formula, symmetry, case, functional, remark, result
cubic VN(100)/Ge2CN4(100) [Aea2], -, -, ML-r2SCAN+rVV10 with HSE06 band edges, this method failed a lab check, Schottky barrier to the conduction band 2.26 eV
monoclinic BaGeMn2F8, P2/m, -, ML-r2SCAN+U, -, mh* 7.5 m_0
RbUF5, P21/c, -, ML-r2SCAN+U, -, mh* 34 m_0
Pna21 MgGeN2(100) on R-3 YI3(0001), -, -, ML-r2SCAN+rVV10, this method failed a lab check, interfacial work of separation 0.26 J/m^2
monoclinic CoCu4Au3, C2/m, -, ML-r2SCAN, -, shear modulus G 41.8 GPa
amorphous SiO2/HfO2 with an oxide layer of 50% Cs and 50% Hg, -, -, ML-r2SCAN, a learned potential made the glass; this method failed a lab check; the HfO2 is largely crystalline, threshold voltage shift -1.664 V
monoclinic Ni2Sc8Pt, C2/m, -, ML-r2SCAN, -, estimated band gap 0.00 eV
cubic ordered Mg0.25Zn0.75Te, P-43m, "interchange of one Zn atom and one Mg atom, charge: 0", ML-r2SCAN+rVV10, -, swap energy ΔE_swap for two nearby atoms -0.09 eV
GaAs0.9375Sb0.0625/In0.125Ga0.875As on AlP0.625Sb0.375(001), -, -, ML-HSE06 + spin-orbit coupling, this method failed a lab check, band offset VBM(first layer) − VBM(second layer) 0.08 eV
rhombohedral PdCoO2(01-12)/trigonal MgCl2(0001), -, -, ML-r2SCAN+rVV10 with HSE06 band edges, this method failed a lab check, Schottky barrier to the conduction band 2.69 eV
Zr3Ge, P42/n, (110) surface, ML-r2SCAN+rVV10, -, surface energy per unit area 1.93 J/m^2
crystalline Ta3Ti electrode on amorphous ZrO2, -, -, ML-r2SCAN, a learned potential made the glass; this method failed a lab check, WF_eff 3.66 eV
orthorhombic Y12CaO20, I222, -, ML-HSE06, -, high-frequency relative permittivity 3.68
W4Tc, P42/mmc, -, ML-r2SCAN, -, shear modulus G 150 GPa
tetragonal La2MgPd4P3, P-4m2, (114) surface, an ML model of the study of adsorption in HSE06+D4 (starting from r2SCAN's structures), -, E_ads(O) from HSE06+D4 -1.07 eV
monoclinic La2PbSb3Se2, C2/m, -, "ML-r2SCAN+rVV10, from the Fermi surface", -, average plasma frequency 3.24 eV
junction between In0.4375Al0.125Ga0.4375As and In0.1875Al0.4375Ga0.375As0.8125P0.1875 (substrate: GaAs(110)), -, -, ML-HSE06 + spin-orbit coupling, this method failed a lab check, band offset CBM(second layer) − CBM(first layer) 0.43 eV
Hf2Sn15Se22, P-1, -, ML-r2SCAN, -, ΔEf -0.59 eV per atom
tetragonal Sr4Ti3IrO12, P4/m, -, ML-r2SCAN, -, compression modulus 187 GPa
junction between La0.5Bi0.5Al0.25Sc0.75O3 and PbSnO3 (substrate: PbZr0.75Sn0.25O3(001)), -, -, an ML model of a dielectric-dependent hybrid + spin-orbit coupling, this method failed a lab check, band offset VBM(first layer) − VBM(second layer) 0.03 eV
amorphous 48.1SnO2–16.5Ga2O3–25.3SiO2–10.1Al2O3 (mol%), -, -, ML-r2SCAN, a learned potential made the glass, static dielectric constant 10.5
TaMnCoAl, F-43m, Mn vacancy, ML-r2SCAN with HSE06 band edges, further charges may be stable, (0/-) CTL above the VBM 0.53 eV
monoclinic TlMoO4F, P21/c, -, ML-HSE06, -, high-frequency relative permittivity 3.70
orthorhombic SbSeAs, Pnma, -, ML-HSE06, -, estimated band gap 0.37 eV
monoclinic EuCa11SiO4(VO4)3, Cm, -, ML-r2SCANh, -, estimated band gap 1.51 eV
junction between In0.625Al0.375As0.4375P0.5625 and Al0.375Ga0.625As (substrate: GaAs(001)), -, -, ML-HSE06 + spin-orbit coupling, this method failed a lab check, band offset VBM(first layer) − VBM(second layer) -0.11 eV
hexagonal CaSrSb, P63/mmc, -, ML-r2SCAN, -, compression modulus 33.4 GPa
triclinic NaEu(Se2O4)(SO3)·3H2O, P-1, "(001) surface, from the bulk band edges", ML-r2SCAN+rVV10, -, IP 6.31 eV
B2 PrMg(100)/orthorhombic ZnSiN2(010) junction, -, -, ML-r2SCAN+rVV10, this method failed a lab check, interfacial work of separation 2.68 J/m^2
trigonal Zn3In2, P-3m1, (0001) surface, ML-r2SCAN, -, vacuum work function 4.07 eV
monoclinic BaS3O8, C2/c, -, ML-HSE06, -, high-frequency relative permittivity 2.59
tetragonal AgHg2AlSe4, I-4, "interchange of one Ag atom and one Hg atom, charge: 0", ML-r2SCAN, -, swap energy ΔE_swap for two nearby atoms 0.21 eV